Estimated by a model fitted to DFT

{"formula": "4H-SiC", "case": "Mg occupying one Si site as a nearest neighbour of one B atom in place of a host Si atom", "xc": "estimated HSE06", "remark": "shallow levels aren't counted", "transition level below conduction band (0/-1) [eV]": 2.44}
{"formula": "m-HfO2", "case": "nearest-neighbour configuration of C substituting for Hf and Si occupying one Hf site", "xc": "estimated HSE06", "energy gain upon C_Hf(+1) + Si_Hf(+1) → C_Hf–Si_Hf(+2) [eV]": 1.21}
{"formula": "alpha-Al2O3", "sg": "R-3c", "case": "P_Al-Cu_i pair", "xc": "ML-estimated HSE06", "remark": "shallow levels aren't counted", "position of the +5/+4 level above the VBM [eV]": 0.02}
{"formula": "ZrO2", "sg": "P21/c", "case": "C on interstitial sites, q = 0, monoclinic", "xc": "estimated r2SCAN", "energy barrier for diffusion (excluding formation) [eV]": 2.02}